Approximate values from a learned model for real and hypothetical materials (not first-principles results).

According to ML-RPBE, a B1 Ni5 Si1(102) slab (space group P4/mmm) has an adsorption energy of H by RPBE of -0.7 eV.
According to an ML model of the study of adsorption in HSE06 (starting from r²SCAN+rVV10's structures), the (1110) surface of Mg2BeZn2Te5 (space group I-4m2) has an adsorption energy of S by HSE06 of 0.2 eV.
At the ML-RPBE level, a Bi2 Cl1 Lu1 O4(001) slab (space group P4/mmm) shows an adsorption energy of N by RPBE of 2.9 eV.
According to ML-RPBE, an Au1 Mo4 N2 Pd1(121) slab (space group P2/m) has an adsorption energy of OH by RPBE of -0.7 eV.
According to an ML model of the study of adsorption in HSE06+D4 (starting from r²SCAN's structures), a Li2 O8 Ru1 Ti2 Zn1(010) slab (space group P2₁2₁2₁) has an adsorption energy of H2O by HSE06+D4 of -1.2 eV.
According to ML-BEEF-vdW, on RPBE's structures, an Ag2 Ba3 Se12 Zn4(102) slab (space group P2/m) has an adsorption energy of CO by BEEF-vdW of -0.3 eV.
According to an ML model of the study of adsorption in HSE06 (starting from r²SCAN+rVV10's structures), a Ga1 Nd1 Te2(001) slab (space group Pmc2₁) has an adsorption energy of H by HSE06 of 0.3 eV.
At the ML-RPBE level, a Cs1 Ir2 Sc4 Sn2(115) slab (space group P4/mmm) shows an adsorption energy of H by RPBE of -0.6 eV.
According to ML-RPBE, the (10-10) surface of IrPd7Bi2Si6 (space group P-3m1) has an adsorption energy of C by RPBE of 3.4 eV.
At the ML-r2SCAN level, a Cu3 Mg1(221) slab (space group Pm-3m) shows an adsorption energy of CO by r2SCAN of -1.0 eV.
According to an ML model of the study of adsorption in HSE06 (starting from r²SCAN's structures), a Bi1 Ca4 Pd8(100) slab (space group I4/mmm) has an adsorption energy of H by HSE06 of -0.7 eV.
At the ML-RPBE level, a Mo2 O1 Rh2(0001) slab (space group P6₃/mmc) shows an adsorption energy of CO by RPBE of -1.1 eV.
According to an ML model of the study of adsorption in HSE06+D4 (starting from r²SCAN's structures), an Au4 Cr3(111) slab (space group P2/m) has an adsorption energy of C by HSE06+D4 of 2.9 eV.
At the ML-RPBE level, a Ga4 Ho2 O9(100) slab (space group C2/m) shows an adsorption energy of H by RPBE of 1.1 eV.
At the ML-RPBE level, the (110) facet of nickel monoaluminide (NiAl) (space group Pm-3m) shows an adsorption energy of C by RPBE of 2.8 eV.
At the ML-RPBE level, a Co13 Fe2(-113) slab (space group P-1) shows an adsorption energy of H by RPBE of -0.5 eV.
According to an ML model of the study of adsorption in HSE06+D4 (starting from r²SCAN's structures), a Mg4 Sn3(103) slab (space group Immm) has an adsorption energy of Cl by HSE06+D4 of -1.8 eV.
According to an ML model of the study of adsorption in HSE06 (starting from r²SCAN+rVV10's structures), an Au1 Ge1 In1 S4(110) slab (space group I-4) has an adsorption energy of H by HSE06 of 0.2 eV.
At the ML-r2SCAN level, the (001) surface of Li2Mn2N3 (space group C2/m) shows an adsorption energy of Cl by r2SCAN of -1.6 eV.
According to ML-RPBE, a Ga12 Zr1(211) slab (space group Im-3) has an adsorption energy of H by RPBE of 0.1 eV.
According to an ML model of the study of adsorption in HSE06+D4 (starting from r²SCAN's structures), the (100) surface of GeTa2N (space group Cmmm) has an adsorption energy of H by HSE06+D4 of -0.7 eV.
According to an ML model of the study of adsorption in HSE06+D4 (starting from r²SCAN's structures), a Bi1 Cu1 Zr1(210) slab (space group Pnma) has an adsorption energy of F by HSE06+D4 of -1.9 eV.
According to ML-RPBE, a Te5 Zr2(001) slab (space group Pmma) has an adsorption energy of H by RPBE of 0.7 eV.
At the ML-RPBE level, an In4 Pd1 Sm1(510) slab (space group I4/m) shows an adsorption energy of OH by RPBE of -1.0 eV.